intermetallic La3Pd8Zn in No. 160 | ML-DFT-r2SCAN | formation energy E_f calculated with spin–orbit coupling (SOC): -0.73 eV atom⁻¹
intermetallic SrAg2Ga2 in No. 139 | ML-DFT-r2SCAN | formation energy E_f calculated with spin–orbit coupling (SOC): -0.34 eV atom⁻¹